Neural-network predictions for materials that may not exist (not simulated directly):

amorphous Zn12Se88 by ML-r2SCAN with HSE06's shift (remark: a learned potential made the glass; this method failed a lab check) → predicted Tauc gap 1.37 eV
amorphous 62.6Ta2O5-29.3MgO-8.1HfO2 (mol%) by ML-r2SCAN with HSE06's shift (remark: a learned potential made the glass; this method failed a lab check) → predicted Tauc gap 4.74 eV